Machine-learning estimates, not calculations

| Compound | Functional | Remark | Work of separation [J/m²] |
|---|---|---|---|
| Th(100) deposited on GaP(100) | estimated r2SCAN+rVV10 | this method failed a lab check: work of separation | 3.29 |
| ZrN(100) deposited on SrZnO2(100) | estimated r2SCAN+rVV10 | this method failed a lab check: work of separation | 1.3 |
| Th(110) deposited on PtCoO2(0001) | estimated r2SCAN+rVV10 | - | 5.71 |
| ScTe(10-10) deposited on InSe(0001) (P-6m2) | estimated r2SCAN+rVV10 | this method failed a lab check: work of separation | 0.17 |
| Li(111) deposited on Cu(100) | estimated r2SCAN+rVV10 | - | 2.03 |
| Cu3NbSe4(100) deposited on LaGaO3(100) | estimated r2SCAN+rVV10 | - | 0.74 |
| LiF(100) deposited on Co3O4(100) | estimated r2SCAN+rVV10 | - | 0.9 |
| tetragonal YSi2(101) deposited on YCuS2(101) | estimated r2SCAN+rVV10 | this method failed a lab check: work of separation | 1.61 |